Compound & Method & Interface energy [J/m²] \\
\hline
GdSi on Ge(110) & ML-r2SCAN & -0.2 \\
CuGa$_2$–AlGaN$_2$(0001) interface & ML-r2SCAN & 1.0 \\
LaSn$_3$–GaAs(110) interface & ML-r2SCAN & 0.2 \\
HfRu–Si(111) interface & ML-r2SCAN & 0.8 \\
NbIr–SiGe(110) interface & ML-r2SCAN & 0.4 \\
CoSn$_2$–AlP(001) interface & ML-r2SCAN & 0.9 \\
PdCoO$_2$–Si(100) interface, with interfacial In & ML-r2SCAN & -3.9 \\
Zr3Si2 on ZnO(000-1) & ML-r2SCAN & -3.3 \\